Estimated by a model fitted to DFT

ScB2(11-20) with a PdCoO2(01-12) overlayer was studied in estimated r²SCAN+rVV10, where its work of separation equals 3.1 J/m². I4/mmm Pt2Si(112) on P4/mmm Ba2Nb5O9(001) was studied in estimated r²SCAN+rVV10, where its work of separation equals 1.7 J/m². P6/mmm MgB2(10-11) on Pm-3m AuZn(100) was studied in estimated r²SCAN+rVV10, where its work of separation equals 2.4 J/m². Pnma Ni2Ge(101) on Pnma TiB(101) was studied in estimated r²SCAN+rVV10, where its work of separation equals 4.3 J/m². Within estimated r²SCAN+rVV10, In(001) with a Sr(10-11) overlayer is found to have a work of separation of 1.4 J/m². Cu3VSe4(110) with a LaRhO3(100) overlayer was studied in estimated r²SCAN+rVV10, where its work of separation equals 1.2 J/m². CaCd2Sb2(01-11) with a Ta(110) overlayer was studied in estimated r²SCAN+rVV10 (remark: this method failed a lab check: work of separation), where its work of separation equals 2.2 J/m². MgB9N(0001) with a Ti2GaC(0001) overlayer was studied in estimated r²SCAN+rVV10 (remark: this method failed a lab check: work of separation), where its work of separation equals 3.7 J/m². Within estimated r²SCAN+rVV10, C2 Ni5Ge3(100) on P42/mnm SnO2(110) (remark: this method failed a lab check: work of separation) is found to have a work of separation of 2 J/m². P-3m1 SrMg2N2(0001) on R-3m B6P(0001) was studied in estimated r²SCAN+rVV10, where its work of separation equals 2 J/m². HfS2(0001) with a RbSmS2(10-11) overlayer was studied in estimated r²SCAN+rVV10, where its work of separation equals 0.2 J/m². Rb2Te(111) with a RuB2(100) overlayer was studied in estimated r²SCAN+rVV10 (remark: this method failed a lab check: work of separation), where its work of separation equals 0.6 J/m². Within estimated r²SCAN+rVV10, P42/n Nb3Si(110) on Fm-3m ScB12(110) is found to have a work of separation of 5.6 J/m². Within estimated r²SCAN+rVV10, R-3c Cr2O3(01-12) on Pmc21 AlGaN2(100) [wurtzite (11-20)] is found to have a work of separation of 3.7 J/m². Within estimated r²SCAN+rVV10, I-42m Cu2WS4(001) on Pm-3m SrMnO3(100) is found to have a work of separation of 0.7 J/m². LaCu2(0001) with a NbPd3(001) overlayer was studied in estimated r²SCAN+rVV10, where its work of separation equals 3.4 J/m². MgSe2(100) with a β-Co(111) overlayer was studied in estimated r²SCAN+rVV10 (remark: this method failed a lab check: work of separation), where its work of separation equals 1.7 J/m². P4/mmm MnPt(110) on P63/mmc Tc(10-11) was studied in estimated r²SCAN+rVV10, where its work of separation equals 4.6 J/m². Within estimated r²SCAN+rVV10, F-43m BeTe(100) on C2/m Al2O3(100) is found to have a work of separation of 0.9 J/m². Within estimated r²SCAN+rVV10, CrSb(10-10) with an Y3Ge5(001) overlayer is found to have a work of separation of 1.5 J/m². Within estimated r²SCAN+rVV10, ScNiBi(110) with a Ba2BiSbO6(10-14) overlayer is found to have a work of separation of 2 J/m². Ce(001) on Mo2N(101) (anti-anatase structure) was studied in estimated r²SCAN+rVV10 (remark: this method has passed no lab check, and failed one on pairs that react), where its work of separation equals 3.8 J/m². Li2Te(111) with a Ba2PCl(01-12) overlayer was studied in estimated r²SCAN+rVV10, where its work of separation equals 0.7 J/m². Within estimated r²SCAN+rVV10, TiCoSb(110) with a CdSnAs2(100) overlayer is found to have a work of separation of 1.7 J/m². Fddd TiSi2(001) on P-3m1 La2O2Se(0001) was studied in estimated r²SCAN+rVV10 (remark: this method failed a lab check: work of separation), where its work of separation equals 1.4 J/m². P6/mmm VB2(10-12) on P42/mnm SnO2(110) was studied in estimated r²SCAN+rVV10 (remark: this method failed a lab check: work of separation), where its work of separation equals 2.7 J/m². Within estimated r²SCAN+rVV10, AuSn(0001) with a VTc(110) overlayer is found to have a work of separation of 3.2 J/m². NiSi2(110) with a WSi2(101) overlayer was studied in estimated r²SCAN+rVV10, where its work of separation equals 2.5 J/m². Within estimated r²SCAN+rVV10, CsN3(112) with a CaGa2As2(10-14) overlayer is found to have a work of separation of 0.5 J/m². Within estimated r²SCAN+rVV10, MgO(100) with a CaCl2(010) overlayer is found to have a work of separation of 0.2 J/m². YbSi2(11-20) with a Ti2N(110) overlayer was studied in estimated r²SCAN+rVV10, where its work of separation equals 3.3 J/m². Within estimated r²SCAN+rVV10, Ti8Se3(001) with an Al(111) overlayer is found to have a work of separation of 2.5 J/m².